| Compound | Functional | Remark | VBO (first layer − the second layer) [eV] |
|---|---|---|---|
| In₀.₀₆₂₅Al₀.₉₃₇₅As₀.₁₈₇₅P₀.₈₁₂₅/zinc selenide heterojunction, strained to ZnSe (001) | ML-HSE06 + spin-orbit coupling | this method failed a lab check | 0.19 |
| GaAs0.5625P0.4375/In0.125Ga0.875Sb on In0.25Al0.75As(001) | ML-HSE06 + spin-orbit coupling | this method failed a lab check | -1.04 |
| Zn0.4375Cd0.5625Se/Al0.125Ga0.875As0.1875Sb0.8125 on Zn0.5Cd0.5Se(001) | ML-HSE06 + spin-orbit coupling | this method failed a lab check | -1.50 |
| gallium arsenide/In₀.₅Al₀.₃₁₂₅Ga₀.₁₈₇₅P heterojunction, strained to GaP₀.₆₂₅Sb₀.₃₇₅ (001) | ML-HSE06 + spin-orbit coupling | this method failed a lab check | 0.65 |
| Al₀.₁₈₇₅Ga₀.₈₁₂₅As₀.₇₅P₀.₂₅/aluminum arsenide heterojunction, strained to GaAs (001) | ML-HSE06 + spin-orbit coupling | this method failed a lab check | 0.40 |
| Si0.46875Ge0.53125/Si0.6875Ge0.3125 on Si(110) | ML-HSE06 + spin-orbit coupling | this method failed a lab check | 0.23 |
| Al₀.₆₂₅Ga₀.₃₇₅As₀.₉₃₇₅P₀.₀₆₂₅/Ga₀.₃₇₅In₀.₆₂₅P heterojunction, strained to GaAs (110) | ML-HSE06 + spin-orbit coupling | this method failed a lab check | 0.03 |
| aluminum nitride/Ga₀.₈₇₅In₀.₁₂₅N heterojunction, strained to ZnO (0001) | ML-HSE06 + spin-orbit coupling | this method failed a lab check | -0.53 |